README: all listed values are machine-learned estimates of what the stated method would give and should not be cited as calculations or measurements. Some random noise has been added.

The surrogate HSE prediction for the binding energy E_b (neutral pair from neutral constituents, positive means attraction) of P on Ge's site next to interstitial N in diamond-cubic Ge (Fd-3m) is 1.7 eV.
For the Sᵢ–Pd_Ge complex in zinc-blende Si₀.₅Ge₀.₅ (No. 216, an ordered alloy), the surrogate HSE binding energy Eb (isolated defects minus complex) for neutral pair from neutral constituents is 1.3 eV.
Surrogate HSE predicts the binding energy of the complex for neutral pair from neutral constituents (energy released on pairing) for C on Ge's site next to interstitial vanadium in diamond-cubic Ge (Fd-3m) to be 1.43 eV.
The surrogate HSE E_bind (positive = bound) for neutral defects for the C_{i}–Sn_{Si} center in Si is 0.2 eV.
